Rough figures, taken from calculations and perturbed at random

| formula | space group | system | method | remark | result |
|---|---|---|---|---|---|
| monoclinic HfO2 | - | Y_Hf-Y_Hf pair | approximate HSE06 | - | fixed-charge binding energy for Y_Hf(0) + Y_Hf(0) → Y_Hf–Y_Hf(0) 0.03 eV |
| HfSiO4 | I41/amd | Si_Hf-Ti_Hf pair | approximate HSE06 | - | reaction energy gain for Si_Hf(+1) + Ti_Hf(0) → Si_Hf–Ti_Hf(+1) 0.2 eV |
| α-quartz SiO2 | - | C_Si-Cu_i complex | approximate HSE06 | C_Si–Cu_i(-2) can rearrange into a lower defect; the host may rearrange around C_Si–Cu_i(-2); some electrons of C_Si–Cu_i(-2) may be the host's own; C_Si–Cu_i can rearrange into a lower defect; the host may rearrange around Cu_i(-1) | binding energy (positive if they attract) (C_Si(0) + Cu_i(-1) + e⁻ → C_Si–Cu_i(-2)) 1.46 eV |
| wurtzite GaN | P63mc | Cd on Ga's site next to interstitial F | approximate HSE06 | Cd_Ga–F_i can rearrange into a lower defect; F_i can rearrange into a lower defect | binding energy (attraction positive) for Cd_Ga(-1) + F_i(-1) → Cd_Ga–F_i(-2) 0.2 eV |
| 4H-SiC | - | complex of C replacing a Si atom and substitutional O on the C sublattice | approximate HSE06 | - | pair binding energy (C_Si(0) + O_C(0) → C_Si–O_C(0)) 2.41 eV |
| α-Al2O3 | R-3c | nearest-neighbor pair of N in place of one O atom and Mg at an Al site | approximate HSE06 | Mg_Al–N_O(-2) is lower with its parts further apart | binding energy when E_F lies at mid-gap -1.18 eV |
| monoclinic Ga2O3 | - | N_O-S_O complex | approximate HSE06 | - | complex binding energy, N_O(-1) + S_O(0) → N_O–S_O(-1) 0.04 eV |
| Hf0.5Zr0.5O2 in hafnia's polar orthorhombic form, with Hf and Zr in alternate (001) planes | - | nearest-neighbor pair of Y in place of one Hf atom and substitutional C on the O sublattice | approximate HSE06 | - | energy gain upon C_O(-1) + Y_Hf(-1) → C_O–Y_Hf(-2) 0.2 eV |
| crystalline InGaZnO4, with Ga and Zn ordered in rows | - | nearest-neighbor pair of hafnium substituting for indium and aluminum replacing a zinc atom | approximate HSE06 | - | binding energy (positive if they attract) (Al_Zn(+1) + Hf_In(+1) → Al_Zn–Hf_In(+2)) 0.04 eV |
| wurtzite AlN | P63mc | Ca substituting for Al and the Y-on-Al substitution on neighbouring sites | approximate HSE06 | - | binding energy of the complex formed via Ca_Al(-1) + Y_Al(0) → Ca_Al–Y_Al(-1) -0.41 eV |
| B1 MgO | - | Al_Mg-Ti_Mg pair | approximate HSE06 | - | binding energy (positive if they attract) (Al_Mg(+1) + Ti_Mg(0) + e⁻ → Al_Mg–Ti_Mg(0)) 0.27 eV |
| monoclinic ZrO2 | - | Mg_Zr-Sr_Zr complex | approximate HSE06 | - | energy gain upon Mg_Zr(-2) + Sr_Zr(-2) → Mg_Zr–Sr_Zr(-4) -0.62 eV |
| zinc-blende InP | - | Be_In-C_P complex | approximate HSE06 | Be_In–C_P(+3) has rearranged away from the named sites | binding energy associated with Be_In(-1) + C_P(-1) + 5 h⁺ → Be_In–C_P(+3) 0.75 eV |
| zinc-blende GaAs | - | complex of Cu on the Ga site and O replacing an As atom | approximate HSE06 | - | complex binding energy for total charge 0 0.96 eV |
| zinc-blende GaSb | - | Be occupying one Ga site paired with Be at a site normally held by Ga at nearest-neighbour distance | approximate HSE06 | - | binding energy (positive if they attract) (between neutral defects) -0.02 eV |
| C | Fd-3m | nearest-neighbor pair of S at a C site and Be substituting for C | approximate HSE06 | - | fixed-charge binding energy for Be_C(-2) + S_C(+2) → Be_C–S_C(0) 5.97 eV |
| Si-I | - | nearest-neighbor pair of a C_i interstitial and a platinum atom occupying a silicon site | approximate HSE06 | Pt_Si–C_i can rearrange into a lower defect | energy gain upon Pt_Si(+1) + C_i(0) → Pt_Si–C_i(+1) 1.38 eV |
| bulk 2H-MoS2 | - | Ta occupying one Mo site and Cl on the S sublattice on neighbouring sites | approximate HSE06 | - | binding energy, neutral complex from neutral partners 1.86 eV |
| hexagonal La2O3 | - | 1NN complex of substitutional Y on the La site with a single Ge atom replacing La | approximate HSE06 | - | binding energy of the pair in charge state +1 0 eV |
| cubic Y2O3 | - | N_O-H_i pair | approximate HSE06 | - | binding energy of the neutral pair 3.98 eV |
| In0.5Ga0.5As, with In and Ga in alternate (001) planes (the real alloy is mostly random) | - | first-neighbour pair formed by the Ga vacancy and substitutional Si on the In site | approximate HSE06 | Si_In–v_Ga can rearrange into a lower defect; v_Ga can rearrange into a lower defect | binding energy evaluated at mid-gap 0.36 eV |
| cassiterite (SnO2) | - | F substituting for O as a nearest neighbour of one Sb atom in place of a host Sn atom | approximate HSE06 | - | fixed-charge binding energy (q = +2) -0.7 eV |
| rhombohedral LaAlO3 | - | Sr on the La site paired with a vacant La site | approximate HSE06 | Sr_La–v_La(-2) has rearranged away from the named sites; the host may rearrange around Sr_La–v_La(-2) | complex binding energy for total charge -2 0.19 eV |
| zinc-blende AlAs | F-43m | complex of Be substituting for Al and substitutional Si on the Al sublattice | approximate HSE06 | - | binding energy, neutral complex from neutral partners 2.38 eV |